# Estimates from a network trained on simulations (not first-principles results)

ML-r²SCAN+rVV10 run on amorphous As35Sb3Nb29Se33 (remark: a learned potential made the glass) finished: energy of formation from the elements = -0.44 eV/atom
ML-r²SCAN+rVV10 run on Si23.9K8.2P4.1Li1.1O62.7 glass (remark: a learned potential made the glass) finished: energy of formation from the elements = -2.80 eV/atom
ML-r²SCAN+rVV10 run on Si17.2Ga6.2Hf5.8Sn5.2O65.6 glass (remark: a learned potential made the glass) finished: energy of formation from the elements = -2.70 eV/atom
ML-r²SCAN+rVV10 run on germanium-sulfur glass (69 at.% Ge and 31 at.% S) (remark: a learned potential made the glass) finished: energy of formation from the elements = 0.00 eV/atom
ML-r²SCAN+rVV10 run on CoH glass (mass density 2.296 g cm⁻³) (remark: a learned potential made the glass) finished: energy of formation from the elements = 0.27 eV/atom
ML-r²SCAN+rVV10 run on Al29.4Te8.8O61.8 glass (remark: a learned potential made the glass) finished: energy of formation from the elements = -2.66 eV/atom
ML-r²SCAN+rVV10 run on amorphous TaAlNbOx (Ta:Al:Nb = 72:19:9) (remark: a learned potential made the glass) finished: energy of formation from the elements = -3.04 eV/atom
ML-r²SCAN+rVV10 run on Si28.8Nb3.9O67.3 glass (remark: a learned potential made the glass) finished: energy of formation from the elements = -2.96 eV/atom
ML-r²SCAN+rVV10 run on amorphous C56Si35H9 at 2.440 g/cm³ (remark: a learned potential made the glass) finished: energy of formation from the elements = 0.34 eV/atom
ML-r2SCAN meta-GGA run on tungsten-iron-calcium-nitrogen glass (58 at.% W, 21 at.% Fe, 17 at.% Ca and 4 at.% N) (remark: a learned potential made the glass) finished: energy of formation from the elements = 0.42 eV/atom
ML-r2SCAN meta-GGA run on glassy tantalum-zirconium (76 at.% Ta and 24 at.% Zr) (remark: a learned potential made the glass) finished: energy of formation from the elements = 0.19 eV/atom
ML-r²SCAN+rVV10 run on tungsten-tellurium-selenium-sulfur glass (27 at.% W, 35 at.% Te, 13 at.% Se and 25 at.% S) (remark: a learned potential made the glass) finished: energy of formation from the elements = -0.29 eV/atom
ML-r²SCAN+rVV10 run on amorphous Ga51Zn44As5 oxide (remark: a learned potential made the glass) finished: energy of formation from the elements = -1.82 eV/atom
ML-r²SCAN+rVV10 run on amorphous W58Ti42 oxide (remark: a learned potential made the glass) finished: energy of formation from the elements = -2.60 eV/atom
ML-r²SCAN+rVV10 run on germanium-arsenic-tellurium glass (7 at.% Ge, 32 at.% As and 61 at.% Te) (remark: a learned potential made the glass) finished: energy of formation from the elements = 0.10 eV/atom
ML-r²SCAN+rVV10 run on indium-germanium-tellurium-selenium glass (27 at.% In, 26 at.% Ge, 10 at.% Te and 37 at.% Se) (remark: a learned potential made the glass) finished: energy of formation from the elements = -0.26 eV/atom